Approximate values from a learned model (not calculations).

Crystal, Space group, Case, Method, E_vac − E_F [eV]
Mg3Rh4Al, Im-3m, (110) surface, ML-r²SCAN, 4.4
Ho5Mg4, "Pnma, no. 62", (100) face, ML-r²SCAN, 3.2
YScNb3V3S10, "P3m1, no. 156", (10-10) face, ML-PBEsol, 4.1
Y6Cu2Au, "Immm, no. 71", (013) face, ML-r²SCAN, 3.3
Rh5Pb3, Pbam, (011) surface, ML-r²SCAN, 4.3
U2Ga2Al, "P4/mbm, no. 127", (201) face, ML-r²SCAN, 3.6
PdMg, "Pm-3m, no. 221", (310) face, ML-r²SCAN, 3.9
Fe2Si, Pnma, (100) surface, ML-r²SCAN, 4.2
Cs4Fe3O, "Fmm2, no. 42", (113) face, ML-PBEsol, 1.9
Sr2Sn5Ge2Au2, "R-3m, no. 166", (0001) face, ML-r²SCAN, 4.4
YMgAgAu, "F-43m, no. 216", (110) face, ML-r²SCAN, 3.5
CsCu3Pd2, P6/mmm, (21-31) surface, ML-r²SCAN, 3.0